Properties predicted by machine learning for real and hypothetical materials (not first-principles results)

glassy Si31.9Y1.7O66.4 by an ML model of a learned potential => density ρ 2.30 g cm⁻³